# A fitted model's guesses for possibly hypothetical materials (not simulated directly)

When antifluorite magnesium silicide (110) with a rhombohedral arsenic (0001) overlayer is calculated with ML-r2SCAN+rVV10 with HSE06 band edges (remark: this method failed a lab check), the electron Schottky barrier is 0.01 eV.

We ran ML-r2SCAN+rVV10 with HSE06 band edges on tetragonal germanium dioxide (101) with a tetragonal zirconium dihydride (101) overlayer, coincidence cell 2 (remark: this method failed a lab check) and found that its electron Schottky barrier is 0.41 eV.

We ran ML-r2SCAN+rVV10 with HSE06 band edges on Fm-3m Co2FeAl(111) on P2/c InTaO4(010) (remark: this method failed a lab check) and found that its electron Schottky barrier is 1.38 eV.

We ran ML-r2SCAN+rVV10 with HSE06 band edges on cubic zinc selenide (110) with a monoclinic Pt5Se4 (001) overlayer (remark: this method failed a lab check) and found that its electron Schottky barrier is 1.31 eV.

When hexagonal aluminum nitride (11-20) with a CsCl-type TmTl (111) overlayer, coincidence cell 2 is calculated with ML-r2SCAN+rVV10 with HSE06 band edges (remark: this method failed a lab check; 4f levels left out), the electron Schottky barrier is 2.46 eV.

We ran ML-r2SCAN+rVV10 with HSE06 band edges on cubic lead selenide (100) with a rhombohedral Ti8C5 (01-12) overlayer (remark: this method failed a lab check) and found that its electron Schottky barrier is -0.31 eV.

When cubic cobalt aluminate (100) with a cubic ytterbium (110) overlayer, coincidence cell 2 is calculated with ML-r2SCAN+rVV10 with HSE06 band edges (remark: this method failed a lab check), the electron Schottky barrier is 2.23 eV.

We ran ML-r2SCAN+rVV10 with HSE06 band edges on P21/m TaS3(10-1) on R3m RbIO3(11-20) (remark: this method failed a lab check) and found that its electron Schottky barrier is 1.42 eV.

We ran ML-r2SCAN+rVV10 with HSE06 band edges on P42/mnm IrO2(101) on P-3m1 CaMg2As2(10-11), fit 2 (remark: this method failed a lab check) and found that its electron Schottky barrier is 1.43 eV.

When Pm-3m NbO(110) on Pnma SnSe(100) is calculated with ML-r2SCAN+rVV10 with HSE06 band edges (remark: this method failed a lab check), the electron Schottky barrier is -0.16 eV.

When cubic cobalt aluminate (110) with a fcc gold (100) overlayer, coincidence cell 2 is calculated with ML-r2SCAN+rVV10 with HSE06 band edges (remark: this method failed a lab check), the electron Schottky barrier is 2.84 eV.

When cubic strontium fluoride (111) with a monoclinic titanium monoxide (20-1) overlayer is calculated with ML-r2SCAN+rVV10 with HSE06 band edges (remark: this method failed a lab check), the electron Schottky barrier is 1.35 eV.

When rhombohedral bismuth selenide (0001) with a tetragonal tantalum dioxide (100) overlayer is calculated with ML-r2SCAN+rVV10 with HSE06 band edges (remark: this method failed a lab check), the electron Schottky barrier is -0.89 eV.

When Pm-3m TiRu(110) on Pnma CaSnO3(010) is calculated with ML-r2SCAN+rVV10 with HSE06 band edges (remark: this method failed a lab check), the electron Schottky barrier is 0.47 eV.

We ran ML-r2SCAN+rVV10 with HSE06 band edges on orthorhombic Ag2GeS3 (100) with a δ-NbN (100) overlayer (remark: this method failed a lab check) and found that its electron Schottky barrier is 0.23 eV.

We ran ML-r2SCAN+rVV10 with HSE06 band edges on P63/mmc Ta2GaC(0001) on P-3m1 MgO2H2(0001), fit 2 (remark: this method failed a lab check) and found that its electron Schottky barrier is 3.21 eV.

We ran ML-r2SCAN+rVV10 with HSE06 band edges on cubic lithium selenide (111) with a cubic ruthenium aluminide (110) overlayer (remark: this method failed a lab check) and found that its electron Schottky barrier is 1.45 eV.

We ran ML-r2SCAN+rVV10 with HSE06 band edges on cubic iridium triphosphide (100) with a Pu2C3-type yttrium sesquicarbide (100) overlayer (remark: this method failed a lab check) and found that its electron Schottky barrier is 1.00 eV.

When cubic rubidium auride oxide (110) with an AuCu3-type TmIn3 (100) overlayer is calculated with ML-r2SCAN+rVV10 with HSE06 band edges (remark: this method failed a lab check; 4f levels left out), the electron Schottky barrier is 0.16 eV.

We ran ML-r2SCAN+rVV10 with HSE06 band edges on orthorhombic SrCaGe (001) with a rhombohedral antimony (0001) overlayer (remark: this method failed a lab check) and found that its electron Schottky barrier is 0.58 eV.

We ran ML-r2SCAN+rVV10 with HSE06 band edges on cubic magnesium sulfide (100) with a tetragonal tantalum dioxide (110) overlayer (remark: this method failed a lab check) and found that its electron Schottky barrier is 1.22 eV.

When orthorhombic Si2CN4 (100) with a hexagonal dihafnium sulfide (0001) overlayer is calculated with ML-r2SCAN+rVV10 with HSE06 band edges (remark: this method failed a lab check), the electron Schottky barrier is 2.66 eV.

We ran ML-r2SCAN+rVV10 with HSE06 band edges on Pm-3n V3Si(110) on 6H SiC(0001)B (remark: this method failed a lab check) and found that its electron Schottky barrier is 0.83 eV.

We ran ML-r2SCAN+rVV10 with HSE06 band edges on cubic yttrium oxide (110) with a cubic iridium (111) overlayer (remark: this method failed a lab check) and found that its electron Schottky barrier is 2.62 eV.

When ferroelectric orthorhombic zirconia (100) with a CsCl-type thorium monotelluride (110) overlayer is calculated with ML-r2SCAN+rVV10 with HSE06 band edges (remark: this method failed a lab check), the electron Schottky barrier is 0.81 eV.

We ran ML-r2SCAN+rVV10 with HSE06 band edges on cubic cesium auride (110) with a cubic scandium monosulfide (100) overlayer (remark: this method failed a lab check) and found that its electron Schottky barrier is -0.19 eV.

We ran ML-r2SCAN+rVV10 with HSE06 band edges on I4/mmm In(001) on P-3m1 SrMg2As2(10-11), fit 4 (remark: this method failed a lab check) and found that its electron Schottky barrier is 0.93 eV.

We ran ML-r2SCAN+rVV10 with HSE06 band edges on cubic boron phosphide (110) with a CsCl-type thorium monotelluride (111) overlayer (remark: this method failed a lab check) and found that its electron Schottky barrier is 1.24 eV.

We ran ML-r2SCAN+rVV10 with HSE06 band edges on antifluorite sodium telluride (110) with an α-Pt2Si (100) overlayer (remark: this method failed a lab check) and found that its electron Schottky barrier is 0.88 eV.

We ran ML-r2SCAN+rVV10 with HSE06 band edges on monoclinic tantalum pentoxide (110) with a hexagonal NdGa2 (10-11) overlayer (remark: this method failed a lab check; 4f levels left out) and found that its electron Schottky barrier is 0.70 eV.

When trigonal tellurium (10-10) with a rhombohedral bismuth (01-12) overlayer is calculated with ML-r2SCAN+rVV10 with HSE06 band edges (remark: this method failed a lab check), the electron Schottky barrier is 0.21 eV.

We ran ML-r2SCAN+rVV10 with HSE06 band edges on cubic carbon (100) with an anti-ThCr2Si2-type Gd2BiO2 (001) overlayer, coincidence cell 3 (remark: this method failed a lab check; 4f levels left out) and found that its electron Schottky barrier is 4.32 eV.